Surrogate-model predictions

Within ML-r2SCAN+rVV10, cubic hafnium carbide (100) on top of tetragonal tantalum phosphide (101) is found to have a work of separation of 2.29 J/m². tetragonal VNi3(001) on top of rhombohedral barium hexafluorostannate (01-12) was studied in ML-r2SCAN+rVV10 (remark: this method failed a lab check: work of separation), where its work of separation equals 1 J/m². β-Ta2N(10-10) on top of monoclinic magnesium tungstate (110) was studied in ML-r2SCAN+rVV10 (remark: this method failed a lab check: work of separation), where its work of separation equals 2.01 J/m². Within ML-r2SCAN+rVV10, Fm-3m CdO(100) on Fm-3m MnS(100) is found to have a work of separation of 0.88 J/m². hexagonal gallium nitride (11-20) on top of cubic strontium manganite (100) was studied in ML-r2SCAN+rVV10, where its work of separation equals 3.06 J/m². P63/mmc Zn(0001) on P4/mbm RbAlF4(100) was studied in ML-r2SCAN+rVV10 (remark: this method failed a lab check: work of separation), where its work of separation equals 0.31 J/m². P63/mmc AlTi4N3(0001) on P42/mnm IrO2(110) was studied in ML-r2SCAN+rVV10, where its work of separation equals 5.67 J/m². Within ML-r2SCAN+rVV10, hexagonal Ru7B3(0001) on top of hexagonal zirconium(0001) is found to have a work of separation of 5.38 J/m². orthorhombic nickel germanide (001) on top of cubic iridium(100) was studied in ML-r2SCAN+rVV10, where its work of separation equals 4.08 J/m². Within ML-r2SCAN+rVV10, monoclinic Sr2Ru3O10(100) on top of tetragonal scandium phosphate (100) (remark: this method failed a lab check: work of separation) is found to have a work of separation of 0.76 J/m². Within ML-r2SCAN+rVV10, tetragonal tantalum dioxide (100) on top of cubic PtAl(100) is found to have a work of separation of 1.59 J/m². Within ML-r2SCAN+rVV10, cubic LaRu2(111) on top of tetragonal magnesium fluoride (101) (remark: this method failed a lab check: work of separation) is found to have a work of separation of 0.87 J/m².